Output of a DFT surrogate for real and hypothetical materials (not simulated directly):

With ML-r²SCAN, we obtain for C8H14O12Zn (No. 2) (T = 300 K) a lattice thermal conductivity without isotope scattering of 1.93 W/m-K.
With ML-r²SCAN, we obtain for the YAg/6H-SiC (0001) metal-semiconductor junction a specific interface energy γ_i of 1.30 J/m^2.
Calculations on Rb2Na2HgAs2 (Cc) with ML-r2SCAN+rVV10 yield a predicted band gap E_g of 0.87 eV.
With ML-r2SCAN with HSE06 band edges, we obtain for the V2Ga5/c-BN (001) metal-semiconductor junction (remark: this method failed a lab check) an n-type Schottky barrier of 3.06 eV.
Calculations on MgGe2B2O8 (No. 2) with ML-r2SCAN+rVV10 (remark: without LO-TO splitting) yield a highest optical phonon frequency at Γ of 1079 cm⁻¹.
With ML-r²SCAN, we obtain for Cs2Th(AsO4)2 (No. 5) an incompressibility of 43.3 GPa.
Calculations on NaCdBr3 (No. 148) with ML-r2SCAN+rVV10 yield an incompressibility of 26.1 GPa.
Calculations on an iridium (111)/gallium oxide (01−12) (corundum type) stack with ML-r2SCAN+rVV10 with HSE06 band edges yield an n-type Schottky barrier of 1.70 eV.
With ML-r2SCAN with HSE06 band edges, we obtain for the ditungsten boride/AlGaSb2 (110) metal-semiconductor junction (remark: this method failed a lab check) an n-type Schottky barrier of 0.27 eV.
Calculations on Ti0.58Al0.36Ba0.06O1.76 glass with ML-r2SCAN+rVV10 (remark: a learned potential made the glass) yield a mass density (ρ) of 3.82 g/cc.
Calculations on titanium substituting for tantalum in Ag3TaS4 (No. 215) with ML-r2SCAN with HSE06 band edges (remark: further charges may be stable) yield an E(−1/0) - E_VBM of 0.37 eV.
Calculations on a molybdenum (110)/MnP-structured iridium monosilicide (011) stack with ML-r2SCAN+rVV10 (remark: this method failed a lab check) yield a work of separation of 4.36 J/m^2.
With ML-r2SCAN+rVV10 with HSE06 band edges, we obtain for monolayer WSe2 on Au(111) (remark: this method failed a lab check) an n-type Schottky barrier of 0.93 eV.
Calculations on potassium substituting for barium in Ba2CaTeO6 (No. 148) with ML-r2SCAN with HSE06 band edges (remark: further charges may be stable) yield an E(−1/0) - E_VBM of 0.93 eV.
Calculations on Ge37Se47Te16 glass with ML-r²SCAN (remark: a learned potential made the glass) yield a DC dielectric constant of 13.4.
Calculations on a neutral lithium vacancy in ScLi2Ga (No. 225) (Li-rich limit) with ML-r²SCAN yield a ΔE_f of 0.56 eV.
With ML-r2SCAN+rVV10, we obtain for the (100) surface of KBi2Te (No. 123) an E_surf of 0.34 J/m^2.
Calculations on Tl3VO(CO3)(O2)2 (No. 8) with ML-r²SCAN yield an electron effective mass of 1.51 mₑ.
With ML-r²SCAN, we obtain for TiFe on ZnTe(110) a specific interface energy γ_i of 1.04 J/m^2.
Calculations on a dilute Ti solute in Sn (I41/amd) with ML-r²SCAN yield an E_sol relative to the pure solute element of 0.63 eV.
Calculations on the (010) surface of Ca2Lu2Al7RuO18 (Iba2) with an ML model of the study of adsorption in HSE06+D4 (starting from r2SCAN's structures) yield a HSE06-D4 adsorption energy of CO of -1.12 eV.
Calculations on amorphous Si1O1.45N0.36 on Ga2AsP with ML-r2SCAN with hybrid band edges (remark: a learned potential made the glass; this method failed a lab check) yield a conduction band offset (insulator relative to the semiconductor) of 3.20 eV.
With ML-GGA-PBEsol, we obtain for the (110) surface of ZrNbAl2 (P4/mmm) an E_surf of 1.84 J/m^2.
Calculations on TaSbS4 (No. 10) with ML-r2SCAN+rVV10 yield a Drude plasma frequency of 2.00 eV.